Predictions of a model fitted to DFT for possibly hypothetical materials (not simulated directly)

ML-r2SCAN+rVV10 with HSE06 band edges run on hexagonal BeO (10-10) grown on rhombohedral InGaZnO4 (11-20) finished: valence offset (film less substrate) = -0.83 eV
ML-DFT (r2SCAN) run on BaRhAs (space group Pmmm) finished: plasma frequency = 3.05 eV